Surrogate-model predictions

formula  method  remark  work of separation W_sep [J m-2]
Pt(100) deposited on Rb2TeCl6(100)  estimated r2SCAN+rVV10  this method failed a lab check: work of separation  0.49
Ti(10-10) deposited on TaSi2(10-10)  estimated r2SCAN+rVV10  -  5.25
AlTi4N3(0001) deposited on Te2O5(001)  estimated r2SCAN+rVV10  this method failed a lab check: work of separation  3.98
Ca2Ga2O5(010) deposited on Si2N2O(110)  estimated r2SCAN+rVV10  -  2.29
Ce(001)/B-terminated AlB2(0001) interface  estimated r2SCAN+rVV10  this method has passed no lab check, and failed one on pairs that react  3.86
CaMoO4(112) deposited on hexagonal CdS(11-20)  estimated r2SCAN+rVV10  -  0.66
CoSn(0001) deposited on Ru(10-10)  estimated r2SCAN+rVV10  -  4.59
Rh2P(111) deposited on TmIn3(100)  estimated r2SCAN+rVV10  -  2.77
cubic La(111) deposited on CoAl(110)  estimated r2SCAN+rVV10  -  2.91
LaZn(111) deposited on SrGeTeO6(0001)  estimated r2SCAN+rVV10  this method failed a lab check: work of separation  1.58
MgAg(111) deposited on SiC2N4(111)  estimated r2SCAN+rVV10  this method failed a lab check: work of separation  1.32
AcOBr(001) deposited on CaO2(001)  estimated r2SCAN+rVV10  -  0.25
P-6m2 WN(10-10) on Cmce KO(110)  estimated r2SCAN+rVV10  this method failed a lab check: work of separation  0.67
Al(100) deposited on AlB2(10-11)  estimated r2SCAN+rVV10  -  2.06
R3m Sb2TeSe2(0001) on P63/mmc MoTe2(0001)  estimated r2SCAN+rVV10  -  0.27
MoP2(010) deposited on ZnF2(110)  estimated r2SCAN+rVV10  this method failed a lab check: work of separation  0.34
Pd2Ge(10-10) deposited on Ni3B(001)  estimated r2SCAN+rVV10  -  3.69
PdHg(111) deposited on ZrPtGe(100)  estimated r2SCAN+rVV10  -  3.63
Cu(111)/β-silicon nitride-type Si3N4(10−10) interface  estimated r2SCAN+rVV10  this method failed its lab check  2.07
Bi(01-12) deposited on MgSb2O6(100)  estimated r2SCAN+rVV10  this method failed a lab check: work of separation  0.7
Fm-3m Ir2P(100) on P-31m BaSb2O6(10-12)  estimated r2SCAN+rVV10  this method failed a lab check: work of separation  1.71
FeNi3(111) deposited on BaMoO3(111)  estimated r2SCAN+rVV10  -  3.31
ScAl3(100) deposited on Sr3P4(100)  estimated r2SCAN+rVV10  this method failed a lab check: work of separation  1.69
NbB2(0001) deposited on Pt2Si(100)  estimated r2SCAN+rVV10  -  4.73